Machine-learning estimates, not calculations

When a complex of Cl at a N site and a Mn atom at an interstitial site in wurtzite GaN is calculated with ML-estimated HSE06, the defect-pair binding energy for Cl_N(+2) + Mn_i(0) + e⁻ → Cl_N–Mn_i(+1) is 0.36 eV. When substitutional Sr on the Hf site in the first coordination shell of one Ni atom in an interstitial position in polar orthorhombic HfO2 is calculated with ML-predicted HSE06, the complex binding energy for total charge -4 is -0.02 eV. When interstitial Fe next to interstitial N in zinc-blende InP is calculated with surrogate HSE06, the complex binding energy, Fe_i(+1) + N_i(-1) → Fe_i–N_i(0) is 1.15 eV. When the first-neighbour pair formed by a vacancy left by a missing Ti atom and substitutional S on the O site in anatase TiO2 is calculated with estimated HSE06, the pair binding energy (S_O(+6) + v_Ti(0) → S_O–v_Ti(+6)) is 3.88 eV.